Machine-learning estimates, not calculations

Formula; Method; Remark; Work of separation [J/m²]
YPt3(110) (Pm-3m)/CuSbS2(001) (Pnma) interface; ML-r2SCAN+rVV10; this method failed a lab check: work of separation; 2.2